These calculated values have been blurred a little, so none is exact.

According to approximate r2SCAN (Ansatz, on a learned potential's structure, mesh ang: 32), the segregation energy per point defect for a vacancy-containing (10-14) grain boundary in ruthenium (expanded site and compressed site both vacant) equals about -1.5 eV.
The value we adopt for the approximate r2SCAN with HSE06 band edges Schottky barrier height for holes of a crystalline Pt3Ti/a-ZrO2 stack, interfacial oxygen 4.5 nm⁻² (remark: a learned potential made the glass; doubtful) is about 2.7 eV.
Approximate HSE06 with spin–orbit coupling | the InP/MgSeTe (Te content 6.25%) interface on a (110) InP substrate (remark: this method failed a lab check: barrier for electrons) | conduction band step from InP to MgSe0.9375Te0.0625 | about 0.65 eV
Question: For hydrogen at an interstitial site complexed with nitrogen at the oxygen position (H_i–N_O) in cubic Sc2O3, what is the metastable charge-state transition level (1-/2-) under the CBM in approximate hybrid DFT (HSE06)? Answer: about 2.19 eV.
When a TiC(100) contact to 1L-InSe is treated with approximate r2SCAN+rVV10, the work of adhesion W_adh for rigid separation is about 0.34 J m⁻².
Turning to Sb in place of Ge or Si at the interface of Si0.75Ge0.25 on Si(001) (1.69×10¹⁴ per cm²) (remark: the alloy is an ordered stand-in), the approximate DFT (r2SCAN) site energy when replacing germanium in the second atomic layer of Si0.75Ge0.25, with the main interface site taken as zero amounts to 0.0 eV.
The approximate hybrid DFT (HSE06) number for the binding energy E_b (positive means attraction) for neutral defects of hydrogen at an interstitial site complexed with selenium at the arsenic position (H_i–Se_As) in ZB GaAs is about 1.93 eV.
